Learned estimates of DFT results for known or invented materials:

compound	functional	remark	work of separation [J m⁻²]
Sr(111)/rock salt-structured NbN(001) stack	ML-r2SCAN+rVV10	this method failed a lab check	1.24
Co(0001)/olivine-structured Mg2SiO4(100) stack	ML-r2SCAN+rVV10	this method failed a lab check	1.03
Rh(111)/X1 oxyorthosilicate-structured La2SiO5(−101) stack	ML-r2SCAN+rVV10	this method failed a lab check	1.24
Au(111)/rutile-structured ZnF2(100) stack	ML-r2SCAN+rVV10	this method failed a lab check	0.37
Fe(110)/anti-rutile-structured Ti2N(110) stack	ML-r2SCAN+rVV10	this method failed a lab check	3.57
Ru(0001)/FeSi-structured RhSi(001) stack	ML-r2SCAN+rVV10	this method failed a lab check	4.15
Os(0001)/rhombohedral trifluoride-structured AlF3(01−12) stack	ML-r2SCAN+rVV10	this method failed a lab check	0.46
Sn(100)/matlockite-structured LaOBr(001) stack	ML-r2SCAN+rVV10	this method failed a lab check	0.26
Tl(0001) on Ta2Si(112) (CuAl2 structure)	ML-r2SCAN+rVV10	this method failed a lab check	1.79
V(110)/CuAl2-structured Ni2B(101) stack	ML-r2SCAN+rVV10	this method failed a lab check	5.33
CuPd(110)/YB-terminated aluminium diboride-structured YB2(11−21) stack	ML-r2SCAN+rVV10	this method failed a lab check	3.45
Nb(110)/calcium hexaboride-structured YB6(111) stack	ML-r2SCAN+rVV10	this method failed a lab check	3.39
Ce(111) on W2C(111) (ζ-Fe2N structure)	ML-r2SCAN+rVV10	this method failed a lab check	3.63
Pb(001)/Mo-terminated tungsten carbide-structured MoC(0001) stack	ML-r2SCAN+rVV10	this method failed a lab check	2.28
Ir(001)/rock salt-structured LiCl(001) stack	ML-r2SCAN+rVV10	this method failed a lab check	0.58
Ru(0001)/lithium niobate-structured LiTaO3(10−10) stack	ML-r2SCAN+rVV10	this method failed a lab check	1.45
Ir(111)/α-MoB-structured MoB(112) stack	ML-r2SCAN+rVV10	this method failed a lab check	4.84
Nb(110) on W2C(101) (ζ-Fe2N structure)	ML-r2SCAN+rVV10	this method failed a lab check	4.81
Pt(001)/ζ-Fe2N-structured Mo2C(101) stack	ML-r2SCAN+rVV10	this method failed a lab check	4.55
Os(0001)/Re-terminated rhenium diboride-structured ReB2(0001) stack	ML-r2SCAN+rVV10	this method failed a lab check	6.01
AgMg(110)/M′-fergusonite-structured YTaO4(010) stack	ML-r2SCAN+rVV10	this method failed a lab check	0.67
Co(0001)/B-terminated CuAl2-structured W2B(001) stack	ML-r2SCAN+rVV10	this method failed a lab check	4.55
Ca(001)/Al-terminated γ-LiAlO2-structured LiAlO2(101) stack	ML-r2SCAN+rVV10	this method failed a lab check	1.79
RuAl(110) on TaN(001) (rock salt structure)	ML-r2SCAN+rVV10	this method failed a lab check	3.48